Machine-learning estimates, not calculations

hexagonal Pd2Si(11-21)/fcc Rh(111) by surrogate r2SCAN+rVV10 => work of separation W_sep 4.16 J m-2
tetragonal CuAl2(101)/monoclinic TaSb2(20-1) by surrogate r2SCAN+rVV10 => work of separation W_sep 1.57 J m-2
hexagonal Ni3N(0001)/orthorhombic Cu3Ge(100) by surrogate r2SCAN+rVV10 => work of separation W_sep 4 J m-2
hexagonal InN(0001)A/rhombohedral InSe(0001) by surrogate r2SCAN+rVV10 => work of separation W_sep 0.56 J m-2
orthorhombic Ca2Ga2O5(010)/orthorhombic TlF(100) by surrogate r2SCAN+rVV10 => work of separation W_sep 0.55 J m-2
P21/c HfO2(111) on I4/mcm KInTe2(110) by surrogate r2SCAN+rVV10 => work of separation W_sep 0.44 J m-2
WC-type MoP(10-11)/cubic HfC(100) by surrogate r2SCAN+rVV10 => work of separation W_sep 2.61 J m-2
orthorhombic Zr3AlN(021)/rock-salt TbAs(100) by surrogate r2SCAN+rVV10 => work of separation W_sep 2.12 J m-2
bcc Cs(100)/tetragonal Ba2ZnN2(101) by surrogate r2SCAN+rVV10 (remark: this method failed a lab check: work of separation) => work of separation W_sep 0.51 J m-2
body-centered tetragonal In(001)/tetragonal ZnF2(100) by surrogate r2SCAN+rVV10 (remark: this method failed a lab check: work of separation) => work of separation W_sep 0.4 J m-2
hexagonal LaZn5(10-10)/tetragonal Mo2B(001) by surrogate r2SCAN+rVV10 => work of separation W_sep 3.39 J m-2
hexagonal Li3As(10-10)/perovskite GdScO3(001) by surrogate r2SCAN+rVV10 => work of separation W_sep 0.88 J m-2
tetragonal Hf3Si2(100)/cubic Ni3Ge(100) by surrogate r2SCAN+rVV10 => work of separation W_sep 5.21 J m-2
tetragonal Ta4N5(001)/bcc Li(100) by surrogate r2SCAN+rVV10 => work of separation W_sep 2.06 J m-2
P4132 Ta3Al2C(100) on Fm-3m K2PtCl6(100) by surrogate r2SCAN+rVV10 (remark: this method failed a lab check: work of separation) => work of separation W_sep 1.47 J m-2
orthorhombic Pt2Ge3(201)/monoclinic TiS3(101) by surrogate r2SCAN+rVV10 (remark: this method failed a lab check: work of separation) => work of separation W_sep 0.83 J m-2